These calculated values have been blurred a little, so none is exact

crystal & symmetry & system & method & remark & result \\
\hline
ordered zinc-blende In₀.₅Ga₀.₅As & P4̄m2 & Hfᵢ diffusion, +2 charge state & approximate HSE06 & - & Em in the (0 0 1) plane 1.11 eV \\
monoclinic ordered Hf₀.₅Zr₀.₅O₂ & Pc & oxygen-site nitrogen next to oxygen-site carbon (N_O–C_O), an ordered alloy & approximate HSE06 & a level of C_O–N_O may be missing & E_bind (positive = bound) for C_O²⁻ + N_O⁻ -> (C_O–N_O)³⁻ -0.59 eV \\
cubic Y2O3 & Ia-3 & Si on Y's site next to a vacancy of Y & approximate HSE06 & the host may rearrange around Si_Y–v_Y(-4); Si_Y–v_Y(-4) may not be converged & (4-/2-) transition level above the valence band 5.15 eV \\
monoclinic ZrO2 & P21/c & C on O's site next to F on O's site & approximate HSE06 & - & (-/5+) transition level above the valence band 2.7 eV \\
beta-Ga₂O₃ & C2/m & oxygen-site chlorine next to gallium-site beryllium (Cl_O–Be_Ga) & approximate HSE06 & - & E_bind (positive = bound) for Be_Ga⁺ + Cl_O⁺ -> (Be_Ga–Cl_O)²⁺ 0.68 eV \\
sphalerite-type CdTe & - & tellurium-site arsenic next to tellurium-site arsenic (As_Te–As_Te) & approximate HSE06 & a lower state of As_Te–As_Te(-1) may be missing; a lower state of As_Te–As_Te(+1) may be missing & (-/+) transition level above the valence band 0.33 eV \\
cubic BN & - & nitrogen-site sulfur next to boron-site carbon (S_N–C_B) & approximate HSE06 & C_B–S_N(0) can rearrange into a lower defect; C_B–S_N can rearrange into a lower defect & E_bind (positive = bound) for neutral defects 2.78 eV \\
tetragonal SnO & - & oxygen vacancy defect next to tin-site gallium (Vac_O–Ga_Sn) & approximate HSE06 & - & (-/+) transition level above the valence band 0.37 eV \\
wurtzite AlN & P6₃mc & Inᵢ diffusion, +3 charge state & approximate HSE06 & r2SCAN's barrier changed by +0.38 eV from the smaller supercell to the larger, so it may not be converged in the cell's size; In r2SCAN a form with the displaced host atom further from the guest, or the host further rearranged, lies up to 0.3 eV below the lowest compact form & Em in the (0 0 1) plane 1.72 eV \\
diamond-cubic Ge & Fd3̄m & fluorine interstitial defect next to a substitutional phosphorus atom (Fᵢ–P_Ge) & approximate HSE06 & - & E_bind (positive = bound) for neutral defects 1.35 eV \\
4H-SiC & P63mc & O on C's site next to P on Si's site & approximate HSE06 & - & (2+/3+) triple donor level above the valence band 0.02 eV \\
alpha-quartz SiO₂ & P3₂21 & silicon-site gallium next to silicon-site boron (Ga_Si–B_Si) & approximate HSE06 & the host may rearrange around B_Si–Ga_Si(0) & acceptor ionization energy (-/0) 2.04 eV \\
monoclinic HfO2 & P21/c & F on O's site next to interstitial N & approximate HSE06 & F_O–N_i can rearrange into a lower defect; N_i can rearrange into a lower defect & E_bind (positive = bound) for F_O⁺ + Nᵢ⁺ -> (F_O–Nᵢ)²⁺ -0.05 eV \\
wurtzite GaN & P63mc & Fe on Ga's site next to S on N's site & approximate HSE06 & - & E_bind (positive = bound) for Fe_Ga⁰ + S_N⁺ -> (Fe_Ga–S_N)⁺ 0.11 eV \\
bixbyite In₂O₃ & Ia3̄ & oxygen-site nitrogen next to oxygen-site fluorine (N_O–F_O) & approximate HSE06 & - & E_bind (positive = bound) for F_O⁺ + N_O⁺ -> (F_O–N_O)²⁺ -0.22 eV \\
zinc-blende InP & F-43m & Si on In's site next to Sn on In's site & approximate HSE06 & - & E_bind (positive = bound) for neutral defects 0.3 eV \\
MgO & Fm-3m & Ga on Mg's site next to Sc on Mg's site & approximate HSE06 & - & E_bind (positive = bound) for neutral defects 1.31 eV \\
hafnon (HfSiO₄) & - & hafnium vacancy defect next to hafnium-site titanium (Vac_Hf–Ti_Hf) & approximate HSE06 & Ti_Hf–v_Hf(-5) may not be converged; v_Hf(-4) may not be converged & E_bind (positive = bound) for n-type limit, EF = Ec -1.83 eV \\
cubic GaAs & - & arsenic-site selenium next to gallium-site beryllium (Se_As–Be_Ga) & approximate HSE06 & - & E_bind (positive = bound) for neutral defects 2.13 eV \\
zinc-blende Si₀.₅Ge₀.₅ & - & silicon-site boron next to silicon-site boron (B_Si–B_Si), an ordered alloy & approximate HSE06 & B_Si–B_Si(-2) can rearrange into a lower defect; B_Si(-1) can rearrange into a lower defect & E_bind (positive = bound) for B_Si⁻ + B_Si⁻ -> (B_Si–B_Si)²⁻ -0.44 eV \\
cubic diamond (C) & - & substitutional tin atom next to a substitutional boron atom (Sn_C–B_C) & approximate HSE06 & - & E_bind (positive = bound) for B_C⁻ + Sn_C⁰ -> (B_C–Sn_C)⁻ -1.02 eV \\
zincite (ZnO) & - & zinc vacancy defect next to oxygen-site fluorine (Vac_Zn–F_O) & approximate HSE06 & - & E_bind (positive = bound) for p-type limit, EF = Ev 0.59 eV \\
Cu2O & Pn-3m & Cl on O's site next to Mg on Cu's site & approximate HSE06 & Cl_O–Mg_Cu can rearrange into a lower defect & E_bind (positive = bound) for p-type limit, EF = Ev -0.1 eV \\
beta-Si3N4 & P63/m & Al on Si's site next to Hf on Si's site & approximate HSE06 & - & acceptor ionization energy (-/0) 1.36 eV \\